Properties predicted by machine learning for materials that may not exist

Zn2GeO4 (Imma), interstitial H by an ML model of the study of a defect (r²SCAN, against HSE06's band edges) (remark: further charges may be stable) → defect's formation energy in mid-gap, under the growth that favours it 0.3 eV
BeSiB2N4 (I-42m), N vacancy, in the growth that favours it most by ML-r²SCAN with HSE06 band edges (remark: further charges may be stable) → formation energy with Fermi level in mid gap 2.6 eV
orthorhombic CdP2 (Pna2_1, no. 33), substitutional oxygen impurity at the phosphorus site (OP), growth conditions most conducive to defect formation by ML-r²SCAN with HSE06 band edges (remark: further charges may be stable) → formation energy with Fermi level in mid gap 2.3 eV
Sr2SnO4 (I4/mmm), Li on Sr's site, in the growth that favours it most by ML-r²SCAN with HSE06 band edges (remark: further charges may be stable) → formation energy with Fermi level in mid gap 1.1 eV
tetragonal Y2OS2 (P4/nmm, no. 129), hydrogen interstitial (H_i) by an ML model of the study of a defect (r²SCAN+rVV10, against HSE06's band edges) (remark: further charges may be stable) → defect's formation energy in mid-gap, under the growth that favours it 0.7 eV
PbZrO3 (Pbam), Al on Zr's site by an ML model of the study of a defect (r²SCAN, against HSE06's band edges) (remark: further charges may be stable) → defect's formation energy in mid-gap, under the growth that favours it 0.3 eV
orthorhombic Sr2CdS3 (Pnma, no. 62), strontium vacancy (VSr), growth conditions most conducive to defect formation by ML-r²SCAN with HSE06 band edges (remark: further charges may be stable) → formation energy with Fermi level in mid gap 0.9 eV
orthorhombic ordered ZnTe0.8S0.2 (Imm2, no. 44), substitutional fluorine impurity at the sulfur site (FS), growth conditions most conducive to defect formation by ML-r²SCAN+rVV10 with HSE06 band edges (remark: further charges may be stable) → formation energy with Fermi level in mid gap 1.3 eV
tetragonal LiLa11B2S20 (P-4, no. 81), boron vacancy (VB), growth conditions most conducive to defect formation by ML-r²SCAN with HSE06 band edges (remark: further charges may be stable) → formation energy with Fermi level in mid gap 1.3 eV
cubic CuI (F-43m, no. 216), hydrogen interstitial (H_i) by an ML model of the study of a defect (r²SCAN, against HSE06's band edges) (remark: further charges may be stable) → defect's formation energy in mid-gap, under the growth that favours it 1.5 eV
orthorhombic Na8As2Te (Immm, no. 71), substitutional iodine impurity at the tellurium site (ITe), growth conditions most conducive to defect formation by ML-r²SCAN+rVV10 with HSE06 band edges (remark: further charges may be stable) → formation energy with Fermi level in mid gap -0.1 eV
Y2MgS4 (Pnma), Mg vacancy, in the growth that favours it most by ML-r²SCAN with HSE06 band edges (remark: further charges may be stable) → formation energy with Fermi level in mid gap 1.3 eV